Estimated by a model fitted to DFT

[surrogate HSE06] wurtzite ZnO (P63mc), interstitial C next to interstitial O: complex binding energy (positive = bound) for C_i^{0} + O_i^{0} ⇌ (C_i–O_i)^{0} = 0.85 eV
[surrogate r²SCAN] SiC (F-43m), Fe migration by the vacancy mechanism, 3C, on C's site, paired with a vacancy of C, charge +3: migration barrier = 6.09 eV
[surrogate HSE06] corundum (Al2O3), B–Si complex (BAl–SiAl) (remark: shallow levels aren't counted): E(3-/1-) - E_VBM = 7.51 eV
[estimated HSE06] baddeleyite (ZrO2), vacancy–C complex (V_O–C_i) (remark: shallow levels aren't counted): E(2+/4+) - E_VBM = 2.35 eV
[estimated HSE06] zinc-blende InP (F-43m), C hopping between interstitial positions, q = +4: migration barrier = 1.78 eV
[ML-estimated HSE06] beta-Si3N4, Re–vacancy complex (ReSi–VN) (remark: shallow levels aren't counted): E(3-/2-) - E_VBM = 5.34 eV
[estimated HSE06] beta-Ga2O3 (C2/m), Ga–Ni complex (Ga_i–Ni_i): complex binding energy (positive = bound) for Fermi level at the conduction band minimum = 0.42 eV
[ML-HSE06] InGaZnO4 (P2/m), Cd–Ga complex (CdZn–GaZn), ordered alloy structure: complex binding energy (positive = bound) for Cd_Zn^{0} + Ga_Zn^{1+} ⇌ (Cd_Zn–Ga_Zn)^{1+} = 0.06 eV